# ML estimates

Task: estimate the ML-r2SCAN+U result for BiGeAsO6 (P4_2nm, #102) (T/K = 300).
Answer: median velocity of the phonons responsible for heat conduction 2.76 km s⁻¹

Q: What does ML-r²SCAN give for Y12Co6Pt (Im-3, #204)?
A: The density of electronic states at ε_F is 0.81 per eV per atom.